Neither calculated nor measured, every value below is a machine-learned model's estimate of what the named method would find. Some random noise has been added.

Estimated solute segregation energy (energy with the dopant at its preferred interface site less that with it in the semiconductor) for the B_Si substitutional defect at the boundary between Si(110) and a film of HfGa3 (remark: an idealized interface) (ML-r2SCAN): -1.0 eV.
According to ML-HSE06, the pair binding strength (energy by which the neutral pair lies below its separate neutral constituents) for hexagonal La2O3 containing a single In atom replacing La and a single Hf atom replacing La as nearest neighbours equals 0.5 eV.
For reference, the ML-HSE06 neutral-pair binding energy for substitutional Ge and Br at a site normally held by Si side by side in Si is 0.5 eV.
For a system consisting of an extra Na atom between lattice sites at the junction of Au and Si(111) (remark: an idealized interface), the ML-r2SCAN segregation energy per dopant atom is -2.49 eV.
Note on vanadium at an interstitial site at the boundary between SiGe(110) and a film of TaB2 (remark: an idealized interface): segregation energy per dopant atom with ML-r2SCAN is -2.4 eV.
We report the ML-HSE06 neutral binding energy (referenced to the two isolated neutral defects, positive if pairing is favoured) for interstitial Na as a nearest neighbour of a single C interstitial in SiGe as 0.8 eV.
The table lists the ML-HSE06 pairing energy (isolated neutral defects minus neutral pair, positive if bound) for a complex of the Nb_Si substitutional defect and Cd at a site normally held by Si at nearest-neighbour separation in SiC (P63mc) as 2.4 eV.
Note on an extra Mn atom between lattice sites adjacent to the S interstitial in Al2O3 (R-3c) (remark: all defects neutral): defect-defect binding energy with ML-HSE06 is about 4.0 eV.
